Predictions of a model fitted to DFT for known or invented materials.

MnNbSe5 [R3m]
functional: ML-r²SCAN
visible transmittance T_vis at a film thickness of 10 nm: 38.0 %

CaRuPd2Ga4 [R-3m]
functional: ML-r²SCAN
visible transmittance T_vis at a film thickness of 10 nm: 28.7 %

Hf8Fe [I4/mmm]
functional: ML-r²SCAN
visible transmittance T_vis at a film thickness of 10 nm: 26.0 %

LaZn3IrB [P6/mmm]
functional: ML-r²SCAN
visible transmittance T_vis at a film thickness of 10 nm: 25.7 %

Ti4W3S [P63/mmc]
functional: ML-r²SCAN
visible transmittance T_vis at a film thickness of 10 nm: 17.4 %

NaSc4Cu5 [P4/mmm]
functional: ML-r²SCAN
visible transmittance T_vis at a film thickness of 10 nm: 50.5 %

SbFe4Ru [F-43m]
functional: ML-r²SCAN
visible transmittance T_vis at a film thickness of 10 nm: 16.8 %

Pd5Cu2In [I4/mmm]
functional: ML-r²SCAN
visible transmittance T_vis at a film thickness of 10 nm: 25.7 %

CrCo5As [P4/mmm]
functional: ML-r²SCAN
visible transmittance T_vis at a film thickness of 10 nm: 13.7 %

PtPd14In [P4/mmm]
functional: ML-r²SCAN
visible transmittance T_vis at a film thickness of 10 nm: 24.0 %

La4AlZn5 [P4/mmm]
functional: ML-r²SCAN
visible transmittance T_vis at a film thickness of 10 nm: 20.8 %

Mg3IrIn [P21/m]
functional: ML-r²SCAN
visible transmittance T_vis at a film thickness of 10 nm: 24.0 %